Surrogate-model predictions

ML-r2SCAN+rVV10 predicts that B1 LaBi (100) on a low-BaSi₂O₅ (100) substrate (remark: this method failed a lab check: work of separation) has a work of interfacial separation of 0.63 J m⁻². ML-r2SCAN+rVV10 predicts that cubic NiAl (110) on a monoclinic TaSb₂ (001) substrate has a work of interfacial separation of 2.84 J m⁻². ML-r2SCAN+rVV10 predicts that hexagonal Ru₂B₃ (10-10) on a rhombohedral PdCoO₂ (01-12) substrate has a work of interfacial separation of 3.4 J m⁻². ML-r2SCAN+rVV10 predicts that Pm-3m NiAl(110) on Im-3m W(100) has a work of interfacial separation of 4.23 J m⁻².